Machine-learning estimates, not calculations

monoclinic hafnium(IV) oxide, (B_Hf–W_Hf) defect complex
functional: ML-predicted HSE06
binding energy E_b for B_Hf[-] + W_Hf[0] -> (B_Hf–W_Hf)[-] (energy cost of separating the pair): 0.24 eV

θ-aluminum(III) oxide, (Mg_Al–Be_i) defect complex
functional: ML-HSE06
binding energy E_b for p-type limit, E_F = E_v (energy cost of separating the pair): 0.74 eV